Approximate values: calculated results with some random noise added.

Approximate HSE06 hybrid DFT (2+/+) CTL above the VBM for a missing Al atom (v_{Al}) in rhombohedral perovskite LaAlO3 (remark: the host may rearrange around v_Al(+2); the host may rearrange around v_Al(+1); a lower state of v_Al(+2) may be missing): 1.15 eV.
In the approximate HSE06 hybrid DFT description of a defect pair of a Si atom occupying an Y lattice site and a Si atom occupying an Y lattice site (Si_{Y}–Si_{Y}) in C-type Y2O3 (remark: the host may rearrange around Si_Y–Si_Y(0)), the (2+/0) CTL above the VBM is 4.1 eV.
For a defect pair of a S atom occupying a N lattice site and a Sc atom occupying an Al lattice site (S_{N}–Sc_{Al}) in wurtzite AlN (P6_3mc), the (+/0) CTL above the VBM at the approximate HSE06 hybrid DFT level of theory is 4.79 eV.
The (+/0) CTL above the VBM for a defect pair of a Be atom occupying a Ga lattice site and a P atom occupying a N lattice site (Be_{Ga}–P_{N}) in wurtzite GaN (remark: Be_Ga–P_N can rearrange into a lower defect), according to approximate HSE06 hybrid DFT, is about 0.94 eV.
Density functional theory with approximate r2SCAN meta-GGA puts the (7+/5+) CTL above the VBM for a defect pair of a N atom occupying an O lattice site and a Si atom occupying a Hf lattice site (N_{O}–Si_{Hf}) in Hf1 O4 Zr1 (Pc, long-range-ordered alloy) (remark: N_O–Si_Hf(+7) may not be converged; N_O–Si_Hf(+5) has rearranged away from the named sites; N_O–Si_Hf(+5) may not be converged) at 0.16 eV.
For a defect pair of an As atom occupying a Si lattice site and a missing Ge atom (As_{Si}–v_{Ge}) in zinc-blende SiGe (long-range-ordered alloy) (remark: As_Si–v_Ge(0) can rearrange into a lower defect; As_Si–v_Ge(-1) can rearrange into a lower defect), the (0/-) CTL above the VBM expected from approximate HSE06 hybrid DFT is 0.36 eV.
Note on a defect pair of a N atom occupying an O lattice site and H at an interstitial site (N_{O}–H_{i}) in hexagonal La2O3 (P-3m1) (remark: the host may rearrange around N_O–H_i(+2)): (2+/0) CTL above the VBM with approximate r2SCAN meta-GGA is 0.5 eV.
The approximate PBE0 result for the (+/0) CTL above the VBM of a F atom occupying an O lattice site (F_{O}) in monoclinic HfO2 is about 6.2 eV.
We report the approximate PBE0 (0/-) CTL above the VBM for a defect pair of a Li atom occupying a Be lattice site and a missing O atom (Li_{Be}–v_{O}) in bromellite (BeO) as 5.67 eV.
Here the (2+/+) CTL above the VBM for a defect pair of a Ca atom occupying an Al lattice site and a La atom occupying an Al lattice site (Ca_{Al}–La_{Al}) in α-Al2O3 (R-3c) (remark: the host may rearrange around Ca_Al–La_Al(+1)) is given by approximate r2SCAN meta-GGA as about -0.33 eV.
In the approximate r2SCAN meta-GGA description of a B-vacancy complex (B_{Ge}–v_{Ge}) in diamond-cubic Ge (Fd-3m), the (2-/3-) CTL above the VBM is about 0.4 eV.
This section concerns a defect pair of an Y atom occupying an Al lattice site and a missing N atom (Y_{Al}–v_{N}) in wurtzite AlN (P6_3mc) (remark: at or just beyond a band edge in HSE06), whose (2-/3-) CTL above the VBM in approximate PBE0 is about 6.00 eV.
Method: approximate HSE06 hybrid DFT; property: (+/-) CTL above the VBM; structure: a defect pair of an Al atom occupying a Sc lattice site and H at an interstitial site (Al_{Sc}–H_{i}) in cubic Sc2O3 (Ia-3) (remark: Al_Sc–H_i(-1) is lower with its parts further apart); value: 3.8 eV.
The approximate HSE06 hybrid DFT functional places the (2+/0) CTL above the VBM for S on P's site next to a vacancy of P in zinc-blende InP (F-43m) (remark: the host may rearrange around S_P–v_P(0)) at about 0.37 eV.
For reference, the approximate PBE0 (-/3-) CTL above the VBM for a defect pair of a Ge atom occupying a Si lattice site and an O atom occupying a N lattice site (Ge_{Si}–O_{N}) in β-Si3N4 (P6_3/m) (remark: the host may rearrange around Ge_Si–O_N(-3); some electrons of Ge_Si–O_N(-3) may be the host's own) is 6.42 eV.
For a system consisting of a defect pair of a S atom occupying a N lattice site and a Zr atom occupying an Al lattice site (S_{N}–Zr_{Al}) in w-AlN, the approximate PBE0 (+/0) CTL above the VBM is 4.67 eV.
Checked the approximate r2SCAN meta-GGA (6+/4+) CTL above the VBM for N on O's site next to Ta on Hf's site in HfO2 (Pca21) (remark: the host may rearrange around N_O–Ta_Hf(+6); N_O–Ta_Hf(+6) may not be converged) and got 0.50 eV.
